Machine-learning estimates, not calculations

4H-SiC, pair made of Ge on the Si site and a vanadium interstitial defect by ML-HSE06 => binding energy of the complex for Ge_Si⁰ + vanadium_i³⁺ ⇌ (Ge_Si-vanadium_i)³⁺ (positive means attraction) -0.02 eV
argutite (GeO2), pair made of a vacant Ge site and a Be interstitial defect by surrogate HSE06 => binding energy of the complex for Va_Ge⁰ + Be_i²⁺ ⇌ (Va_Ge-Be_i)²⁺ (positive means attraction) 1.99 eV